1. Ba2ZnAs2(010) [Ibam] covered by HgI2(001) [P42/nmc], lattice match 2: ML-r2SCAN+rVV10 with HSE06 band edges VBO (HgI2 relative to Ba2ZnAs2) -1.51 eV
2. GaP(100) [F-43m] covered by InGaO3(0001) [P63/mmc]: ML-r2SCAN+rVV10 with HSE06 band edges VBO (InGaO3 relative to GaP) -2.83 eV
3. KInTe2(211) [I4/mcm] covered by SrHfO3(010) [Pnma]: ML-r2SCAN+rVV10 with HSE06 band edges VBO (SrHfO3 relative to KInTe2) -2.33 eV
4. LiBr(100) [Fm-3m] covered by HfSe3(001) [P21/m]: ML-r2SCAN+rVV10 with HSE06 band edges VBO (HfSe3 relative to LiBr) 1.30 eV
5. Fm-3m NaF(100) on Fm-3m Ar(111), fit 2: ML-r2SCAN+rVV10 with HSE06 band edges VBO (NaF relative to Ar) 2.68 eV
6. P212121 GeF2(100) on Pnma K2SO4(001), fit 2: ML-r2SCAN+rVV10 with HSE06 band edges VBO (GeF2 relative to K2SO4) 0.66 eV
7. GeTe(100) [Fm-3m] covered by CuBr(110) [F-43m]: ML-r2SCAN+rVV10 with HSE06 band edges VBO (CuBr relative to GeTe) -0.89 eV
8. Bi2O2Se(103) [I4/mmm] covered by CsO(011) [Immm], lattice match 2: ML-r2SCAN+rVV10 with HSE06 band edges VBO (CsO relative to Bi2O2Se) 1.00 eV
9. RuSb2(010) [Pnnm] covered by ScNbO4(010) [P2/c], lattice match 2: ML-r2SCAN+rVV10 with HSE06 band edges VBO (ScNbO4 relative to RuSb2) -3.06 eV
10. Al2O3(11-23) [R-3c] covered by GaS(0001) [P63/mmc]: ML-r2SCAN+rVV10 with HSE06 band edges VBO (GaS relative to Al2O3) 0.96 eV
11. P42/mcm AgTaF6(102) on P3221 SiS2(10-11), fit 2: ML-r2SCAN+rVV10 with HSE06 band edges VBO (AgTaF6 relative to SiS2) -0.82 eV
12. P42/mnm SnO2(110) on R3m Ga3PO7(11-20): ML-r2SCAN+rVV10 with HSE06 band edges VBO (SnO2 relative to Ga3PO7) 0.06 eV
13. In2Si2O7(110) [C2/m] covered by NaErS2(10-14) [R-3m]: ML-r2SCAN+rVV10 with HSE06 band edges (remark: 4f levels left out) VBO (NaErS2 relative to In2Si2O7) 2.35 eV
14. SnO(001) [P4/nmm] covered by Ag2ZnSiS4(010) [Pc]: ML-r2SCAN+rVV10 with HSE06 band edges VBO (Ag2ZnSiS4 relative to SnO) -1.50 eV
15. CdS(111)A [F-43m] covered by WS2(0001) [P63/mmc], lattice match 2: ML-r2SCAN+rVV10 with HSE06 band edges VBO (WS2 relative to CdS) 0.14 eV
16. GdNbO4(22-1) [C2/c] covered by SiO2(101) [I-42d], lattice match 2: ML-r2SCAN+rVV10 with HSE06 band edges (remark: 4f levels left out) VBO (SiO2 relative to GdNbO4) -0.96 eV
17. MoS2(0001) [P63/mmc] covered by ScPdSb(110) [F-43m]: ML-r2SCAN+rVV10 with HSE06 band edges VBO (ScPdSb relative to MoS2) 1.13 eV
18. AlGa3N4(010) [Cm] [wurtzite (11-20)] covered by LiOH(001) [P4/nmm]: ML-r2SCAN+rVV10 with HSE06 band edges VBO (LiOH relative to AlGa3N4) -2.58 eV
19. GaP(110) [F-43m] covered by K2Te(110) [Fm-3m]: ML-r2SCAN+rVV10 with HSE06 band edges VBO (K2Te relative to GaP) -0.77 eV
20. BiOBr(001) [P4/nmm] covered by NaMgAs(001) [P4/nmm]: ML-r2SCAN+rVV10 with HSE06 band edges VBO (NaMgAs relative to BiOBr) 3.34 eV
21. MgF2(110) [P42/mnm] covered by FeSe2(101) [Pnnm]: ML-r2SCAN+rVV10 with HSE06 band edges VBO (FeSe2 relative to MgF2) 5.91 eV
22. CuInS2(110) [I-42d] covered by Bi2Ti4O11(20-1) [C2/c]: ML-r2SCAN+rVV10 with HSE06 band edges VBO (Bi2Ti4O11 relative to CuInS2) -2.10 eV
23. TeO2(100) [P41212] covered by ZnSe(111)A [F-43m], lattice match 2: ML-r2SCAN+rVV10 with HSE06 band edges VBO (ZnSe relative to TeO2) 1.58 eV
24. Pbcm PbO(100) on F-43m GaP(110): ML-r2SCAN+rVV10 with HSE06 band edges VBO (PbO relative to GaP) 0.12 eV